# Output of a DFT surrogate for materials that may not exist

Crystal, Space group, Case, Theory, Remark, Result
Al2ZnLa, Pnma, -, ML-r²SCAN, -, bulk resistivity at room temperature 53 uOhm cm
"interface of Ga0.1875Al0.8125As with Mg0.3125Cd0.6875Se, strained to Zn0.375Cd0.25Mg0.375Se (001)", -, -, ML-HSE06 + SOC, this method failed a lab check, conduction band offset E_c(second layer) − E_c(first layer) -0.6 eV
amorphous Ta0.66Bi0.25Hf0.09O2.205, -, -, ML-r2SCAN+rVV10, a learned potential made the glass, volumetric mass density 8.1 g/cm³
film of Mo(110) on delafossite-structured CuAlO2(01−12), -, -, ML-r2SCAN+rVV10 with HSE06 band edges, -, φ_Bn 1.8 eV
film of Au(001) on rhombohedral trifluoride-structured AlF3(11−20), -, -, ML-r2SCAN+rVV10, this method failed a lab check, work of separation W_sep 0.3 J/m2
TaMgYCaO6, Pc, at 300 kelvin, ML-r²SCAN, -, monoisotopic lattice thermal conductivity 4 W/(m K)
Al2Zn3Co2Hf4, C2/m, -, ML-r²SCAN, -, B_0 126 GPa
Lu3LaBa6F8(101) slab, P4/mmm, -, ML-GGA-PBEsol, -, surface formation energy 0.5 J/m2
YCu6Si2, P4/mmm, (001) surface, ML-r²SCAN, -, surface formation energy 1.6 J/m2
MgO(100) (Fm-3m)/CdSe(100) (F-43m) stack, -, -, ML-r2SCAN+rVV10 with HSE06 band edges, -, valence band offset E_v(film) − E_v(substrate) -1.5 eV
Nb10Hf5Si3, Cmmm, -, "ML-r2SCAN, quasi-harmonic to first order", -, r²SCAN orientation-averaged coefficient of linear thermal expansion at 300 K 7 10⁻⁶/K
Cs2S3(110) (Cmc21)/SnSb2Te4(0001) (R-3m) stack, -, -, ML-r2SCAN+rVV10 with HSE06 band edges, -, valence band offset E_v(film) − E_v(substrate) -0.1 eV
Cs3Sr2NpTe6, C2/m, -, ML-r2SCAN+rVV10, -, formation energy per atom -1.5 eV/atom
Au(100) (Fm-3m)/ScPtSb(110) (F-43m) interface, -, -, ML-r2SCAN+rVV10 with HSE06 band edges, this method failed a lab check, φ_Bn 0.8 eV
film of Ga(010) on rhombohedral perovskite-structured LaAlO3(10−14), -, -, ML-r2SCAN+rVV10 with HSE06 band edges, -, φ_Bn 1.4 eV
Li2Mg2Zn5GeP4, P3m1, -, ML-r²SCAN, -, shear modulus μ 44 GPa